{"compound": "amorphous Hf73Ti16Al11 oxide", "method": "ML-r2SCAN", "remark": "a learned potential made the glass", "ε_s": 19.3}
{"compound": "glassy Ga₀.₅₉Si₀.₄₁O₁.₇₀₅", "method": "ML-r2SCAN", "remark": "a learned potential made the glass", "ε_s": 7.43}
{"compound": "glassy SiYBOxNy (Si:Y:B = 55:40:5, O:N = 65:35)", "method": "ML-r2SCAN", "remark": "a learned potential made the glass", "ε_s": 11.7}
{"compound": "amorphous Si45Hf23B21P11 oxide", "method": "ML-r2SCAN", "remark": "a learned potential made the glass", "ε_s": 5.75}
{"compound": "glassy Si–B–H (37 at.% Si, 26 at.% B and 37 at.% H, 2.169 g/cc)", "method": "ML-r2SCAN", "remark": "a learned potential made the glass", "ε_s": 14.7}
{"compound": "amorphous Hf91Al9 oxynitride with 35% N", "method": "ML-r2SCAN", "remark": "a learned potential made the glass", "ε_s": 22.4}
{"compound": "glassy SiHfOxNy (Si:Hf = 80:20, O:N = 58:42)", "method": "ML-r2SCAN", "remark": "a learned potential made the glass", "ε_s": 8.2}
{"compound": "glassy Al₀.₆₃Si₀.₃₃La₀.₀₄O₁.₆₆₅", "method": "ML-r2SCAN", "remark": "a learned potential made the glass", "ε_s": 7.48}